Values estimated by a neural network for materials that may not exist.

| Crystal | Symmetry | Method | Reflectivity at the dip wavelength [%] |
|---|---|---|---|
| Hf2TiAgN | P4/mmm | ML-DFT (r2SCAN) | 46.5 |
| LaRhIrAs2 | No. 129 | ML-DFT (r2SCAN) | 38.1 |
| Hf2GeP | No. 194 | ML-DFT (r2SCAN) | 43.2 |
| Ti4SnC2Te | No. 187 | ML-DFT (r2SCAN) | 40.4 |